Compound & Space group & Method & Solar absorptance at zero transmittance [%] \\
\hline
trigonal Cu$_4$Mg$_{12}$Nd$_3$Ca & P-3 & ML-r2SCAN & 29 \\